Machine-learning estimates, not calculations

1. B2 VTc (110) on top of hexagonal Ti (10-10): estimated r2SCAN+rVV10 ideal work of separation 4.9 J/m²
2. matlockite-type PbBrF (001) on top of tetragonal MgH2 (110): estimated r2SCAN+rVV10 ideal work of separation 0.3 J/m²
3. β-Ta2N (10-10) on top of cubic FeRh (110): estimated r2SCAN+rVV10 ideal work of separation 3.8 J/m²
4. cubic Fe4N (100) on top of tetragonal Ba4Sb2O (001): estimated r2SCAN+rVV10 (remark: this method failed a lab check: work of separation) ideal work of separation 1.3 J/m²
5. tetragonal Cu2CdGeSe4 (103) on top of tetragonal Cu2ZnGeSe4 (103): estimated r2SCAN+rVV10 ideal work of separation 1.2 J/m²
6. tetragonal HfSiS (001) on top of tetragonal Th2N2Te (102): estimated r2SCAN+rVV10 (remark: this method failed a lab check: work of separation) ideal work of separation 0.5 J/m²
7. L12 HfIr3 (111) on top of tetragonal LaCuOS (001): estimated r2SCAN+rVV10 (remark: this method failed a lab check: work of separation) ideal work of separation 2.3 J/m²
8. fcc Rh (100) on top of bcc Li (111): estimated r2SCAN+rVV10 ideal work of separation 3.4 J/m²
9. monoclinic Pt3Si (11-1) on top of trigonal GaPO4 (10-10): estimated r2SCAN+rVV10 (remark: this method failed a lab check: work of separation) ideal work of separation 0.7 J/m²
10. CsCl-type YbIn (110) on top of orthorhombic Rh2O3 (010): estimated r2SCAN+rVV10 (remark: this method failed a lab check: work of separation) ideal work of separation 3.7 J/m²
11. tetragonal CuAu (101) on top of orthorhombic BaI2 (001): estimated r2SCAN+rVV10 (remark: this method failed a lab check: work of separation) ideal work of separation 0.7 J/m²
12. tetragonal Y2BiO2 (101) on top of hexagonal PbI2 (0001) [4H polytype]: estimated r2SCAN+rVV10 (remark: this method failed a lab check: work of separation) ideal work of separation 0.6 J/m²
13. cubic DyH2 (111) on top of orthorhombic YSi (010): estimated r2SCAN+rVV10 ideal work of separation 1.4 J/m²
14. tetragonal Hf3Ge2 (111) on top of orthorhombic MgSiN2 (100): estimated r2SCAN+rVV10 (remark: this method failed a lab check: work of separation) ideal work of separation 2.8 J/m²
15. cubic HfB12 (100) on top of MoSi2-type TaNi2 (001): estimated r2SCAN+rVV10 ideal work of separation 5.5 J/m²
16. body-centered tetragonal In (001) on top of C15 NdPt2 (110): estimated r2SCAN+rVV10 ideal work of separation 2.5 J/m²
17. Ce (001)/Zr-ended SrZrO3 (010) interface: estimated r2SCAN+rVV10 (remark: this method failed a lab check: a work of adhesion's change between two substrates) ideal work of separation 1.8 J/m²
18. defect chalcopyrite ZnIn2Se4 (001) on top of cubic NaCl (100): estimated r2SCAN+rVV10 ideal work of separation 0.5 J/m²
19. fcc Au (111) on top of L12 VRh3 (111): estimated r2SCAN+rVV10 ideal work of separation 3.3 J/m²
20. hexagonal ScTe (10-13) on top of cubic CoGa (111): estimated r2SCAN+rVV10 ideal work of separation 3.3 J/m²
21. Ag(111) on YPO4(100) (zircon structure): estimated r2SCAN+rVV10 (remark: this method failed a lab check: a work of adhesion's change between two substrates) ideal work of separation 0.7 J/m²
22. Pm-3m MgAg(110) on F-43m BeS(100): estimated r2SCAN+rVV10 (remark: this method failed a lab check: work of separation) ideal work of separation 1.1 J/m²
23. tetragonal BaNb4O6 (001) on top of hexagonal Zr3Al3C5 (0001): estimated r2SCAN+rVV10 ideal work of separation 2.1 J/m²
24. hexagonal Be (0001) on top of trigonal CaSb2O6 (11-20): estimated r2SCAN+rVV10 (remark: this method failed a lab check: work of separation) ideal work of separation 3.5 J/m²
25. orthorhombic PtGe2 (110) on top of tetragonal CdSnP2 (110): estimated r2SCAN+rVV10 (remark: this method failed a lab check: work of separation) ideal work of separation 0.9 J/m²
26. fcc Al (110) on top of cubic Nb3Sn (110): estimated r2SCAN+rVV10 ideal work of separation 4.4 J/m²
27. bcc Na (110) on top of cubic MgPd (100): estimated r2SCAN+rVV10 ideal work of separation 1.8 J/m²
28. trigonal Ta2C (0001) on top of hexagonal Ho (10-11): estimated r2SCAN+rVV10 ideal work of separation 3.3 J/m²
29. Pnma Ca2Si(001) on P63/mmc MoSe2(0001): estimated r2SCAN+rVV10 ideal work of separation 0.8 J/m²
30. orthorhombic TiGe2 (001) on top of rhombohedral CaPtF6 (01-12): estimated r2SCAN+rVV10 (remark: this method failed a lab check: work of separation) ideal work of separation 2 J/m²
31. orthorhombic YSi (001) on top of tetragonal PdHg (111): estimated r2SCAN+rVV10 ideal work of separation 2.6 J/m²
32. P42/mnm CrO2(110) on F-43m InAs(110): estimated r2SCAN+rVV10 (remark: this method failed a lab check: work of separation) ideal work of separation 1.3 J/m²